Sr6Mg4H5N5 in Cc, No. 9 was studied in ML-r2SCAN, where its static dielectric constant equals 16.2. Within ML-r2SCAN, the (100) surface of Rh3PbO in Pm-3m is found to have an electron work function of 4.46 eV. the In0.4375Ga0.5625As0.9375Sb0.0625/In0.4375Al0.375Ga0.1875As0.5P0.5 heterojunction on a (001) InP substrate was studied in ML-HSE06 + spin-orbit coupling (remark: this method failed a lab check), where its band offset CBM(In0.4375Al0.375Ga0.1875As0.5P0.5) − CBM(In0.4375Ga0.5625As0.9375Sb0.0625) equals 0.61 eV. the (10-11) Mg2Zn3Al surface in R-3m, No. 166 was studied in ML-r2SCAN, where its electron work function equals 3.88 eV. Within ML-r2SCAN+rVV10, Al (110)/Ac (100) (remark: this method failed a lab check) is found to have a separation work of 1.81 J/m². A vanadium-on-In substitution in ordered In0.25Ga1.75O3 in P-1, No. 2 was studied in ML-DD-RSH-CAM (remark: further charges may be stable), where its (0/−1) charge transition level above the VBM equals 4.75 eV. Within ML-r2SCAN, antimony dissolved at low concentration in fcc Ga is found to have a solution energy referenced to the solute's elemental chemical potential of 0.86 eV. Within ML-HSE06, amorphous Sb62Ta38 oxynitride with 37% N (remark: a learned potential made the glass) is found to have an estimated Eg (with band tails) of 2.78 eV. crystalline Nb3Ta on top of a-HfO2, with 4.5 interfacial O atoms per nm² was studied in ML-r2SCAN (remark: a learned potential made the glass; this method failed a lab check), where its WF_eff equals 3.89 eV. Within ML-HSE06, Sr2CaHgSe4 in P2/m, No. 10 is found to have an optical permittivity ε_opt of 5.97. Y2ScGa2 in P4/mbm, No. 127 was studied in ML-r2SCAN, where its ħω_p equals 2.41 eV. Within ML-r2SCAN with HSE06 band edges, Se on Ba's site in Cs2BaTiSe5 in Pnma (remark: further charges may be stable) is found to have a (0/−1) charge transition level above the VBM of 1.29 eV. Within ML-r2SCAN, an IrGa/CdSe (0001) Schottky junction is found to have an interface energy E_int of 0.69 J/m². Within ML-r2SCAN+rVV10 with HSE06 band edges, a ZnF2 (100)/Gd3NbO7 (100) heterostructure (remark: 4f levels left out) is found to have a band offset VBM(ZnF2) − VBM(Gd3NbO7) of -2.07 eV. LiScPtIn in F-43m, No. 216 was studied in ML-HSE06, where its estimated electronic band gap equals 0.00 eV. Within an ML model of a learned potential, amorphous germanium-silicon-carbon-tellurium-sulfur (8 at.% Ge, 22 at.% Si, 15 at.% C, 39 at.% Te and 16 at.% S) is found to have a volumetric mass density of 3.81 g/cm^3. Within ML-HSE06 + spin-orbit coupling, In0.25Al0.75As/In0.0625Al0.9375As0.6875P0.3125 on In0.1875Ga0.8125P(001) (remark: this method failed a lab check) is found to have a band offset CBM(In0.0625Al0.9375As0.6875P0.3125) − CBM(In0.25Al0.75As) of -0.06 eV. Within ML-r2SCAN, SrCa6Zn2As5P in P1 (remark: without LO-TO splitting) is found to have a highest phonon wavenumber at q = 0 (without LO–TO splitting) of 276 1/cm. Within ML-r2SCAN, Cu3Ge2PbO8 in Pnma, No. 62 is found to have a bulk modulus of 77 GPa. Within ML-r2SCAN+rVV10, the (01-11) Fr2CeCl6 surface in P-3m1, No. 164 (from the bulk band edges) is found to have an E_vac − E_VBM of 7.55 eV. In0.125Ga0.875As0.6875P0.3125/Al0.9375Ga0.0625As0.9375P0.0625 on GaAs(110) was studied in ML-HSE06 + spin-orbit coupling (remark: this method failed a lab check), where its band offset VBM(In0.125Ga0.875As0.6875P0.3125) − VBM(Al0.9375Ga0.0625As0.9375P0.0625) equals 0.46 eV. amorphous As42Al37Sr21 oxide was studied in ML-r2SCAN (remark: a learned potential made the glass), where its static k value equals 8.9. Ruthenium dissolved at low concentration in Se in Im-3m, No. 229 was studied in ML-r2SCAN, where its solution energy referenced to the solute's elemental chemical potential equals -0.57 eV. Within ML-r2SCAN, the interchange of one Ag atom and one Al atom in LaAg2Al2 in I4/mmm, No. 139 (charge: 0) is found to have an antisite pair formation energy (nearby sites) of 0.19 eV. K2AgP in Cmcm, No. 63 was studied in ML-G0W0 with spin-orbit coupling, where its estimated electronic band gap equals 2.08 eV. Within ML-r2SCAN with HSE06 band edges, Cs vacancy in CsNbAl2O6 in Pmn21 (remark: further charges may be stable) is found to have a (0/−1) charge transition level above the VBM of 1.40 eV. Within ML-r2SCAN+rVV10, the TaNiTe3 bilayer (remark: this method failed a lab check) is found to have an interfacial work of separation of 0.351 J/m². MnPt4 in C2/m was studied in ML-r2SCAN, where its ħω_p equals 3.62 eV. Within ML-r2SCAN with HSE06's shift, amorphous Ge65La22Si13 oxynitride with 26% N (remark: a learned potential made the glass; this method failed a lab check) is found to have an estimated Eg (Tauc) of 4.06 eV. amorphous P66Co34 oxide was studied in ML-r2SCAN (remark: a learned potential made the glass), where its static k value equals 6.86. Al_Sn in Be2SnSiAs4 in I-4, No. 82 was studied in ML-r2SCAN with HSE06 band edges (remark: further charges may be stable), where its (0/−1) charge transition level above the VBM equals 0.03 eV. Within ML-r2SCAN+rVV10, amorphous Ga88Pb12 oxide (remark: a learned potential made the glass) is found to have a modulus of elasticity in tension of 90 GPa.